Neural-network predictions for possibly hypothetical materials (not calculations).

With ML-DD-RSH-CAM, we obtain for a nickel interstitial in SrMg30NiO32 [P4/mmm] (remark: further charges may be stable) a transition level ε(0/-) measured from the VBM of 6.77 eV.
With ML-HSE06, we obtain for interstitial N in Zn2In2PN5 [P-1] (remark: further charges may be stable) a transition level ε(0/-) measured from the VBM of 1.88 eV.
Calculations on a vacancy on the sulfur sublattice in Li3NbSe2S2 [Cmm2] with ML-HSE06 (remark: further charges may be stable) yield a transition level ε(0/-) measured from the VBM of 3.34 eV.
With ML-HSE06, we obtain for cobalt incorporated on the aluminum sublattice in CdAl2Te4 [I-4] (remark: further charges may be stable) a transition level ε(0/-) measured from the VBM of 0.39 eV.
With ML-r²SCAN+rVV10 with HSE06 band edges, we obtain for niobium incorporated on the technetium sublattice in TcSeS [R3m] (remark: further charges may be stable) a transition level ε(0/-) measured from the VBM of 0.10 eV.
Calculations on zirconium incorporated on the aluminum sublattice in Al4SnSe7 [Pc] with ML-r²SCAN+rVV10 with HSE06 band edges (remark: further charges may be stable) yield a transition level ε(0/-) measured from the VBM of 2.55 eV.
Calculations on Mg on As's site in MgAs2O4 [P21/c] with ML-HSE06 (remark: further charges may be stable) yield a transition level ε(0/-) measured from the VBM of 1.17 eV.
Calculations on cobalt incorporated on the silicon sublattice in cadmium silicon phosphide chalcopyrite with ML-DD-RSH-CAM (remark: further charges may be stable) yield a transition level ε(0/-) measured from the VBM of 0.69 eV.
With ML-HSE06, we obtain for a tungsten antisite on the magnesium site in Mg3WN4 [Pmn21] (remark: further charges may be stable) a transition level ε(0/-) measured from the VBM of 4.04 eV.
With ML-DD-RSH-CAM, we obtain for a vacancy on the selenium sublattice in Zn5Se4S [R3m] (remark: further charges may be stable) a transition level ε(0/-) measured from the VBM of 2.78 eV.
Calculations on a vacancy on the oxygen sublattice in C8H4F4N2O4 [P1] with ML-r²SCAN+rVV10 with HSE06 band edges (remark: further charges may be stable) yield a transition level ε(0/-) measured from the VBM of 3.39 eV.
With ML-HSE06, we obtain for magnesium incorporated on the cadmium sublattice in tricadmium silicate [P4/nmm] (remark: further charges may be stable) a transition level ε(0/-) measured from the VBM of 3.17 eV.
Calculations on nitrogen incorporated on the tellurium sublattice in CuGaTeS [Cc] with ML-HSE06 (remark: further charges may be stable) yield a transition level ε(0/-) measured from the VBM of 0.03 eV.
With ML-DD-RSH-CAM, we obtain for vanadium incorporated on the niobium sublattice in Cu3NbSe2S2 [Cmm2] (remark: further charges may be stable) a transition level ε(0/-) measured from the VBM of 1.76 eV.
With ML-r²SCAN with HSE06 band edges, we obtain for nitrogen incorporated on the sulfur sublattice in Cu2In2Se3S [C2] (remark: further charges may be stable) a transition level ε(0/-) measured from the VBM of 0.05 eV.
Calculations on Sr on B's site in RbLi2BO3 [Pmmn] with ML-HSE06 (remark: further charges may be stable) yield a transition level ε(0/-) measured from the VBM of 2.14 eV.